Estimates from a network trained on simulations for real and hypothetical materials (not simulated directly).

amorphous Al–Mg–O–N (29.7 at.% Al, 15.3 at.% Mg, 45.1 at.% O and 9.9 at.% N) by an ML model of a learned potential => density 2.88 g/cm³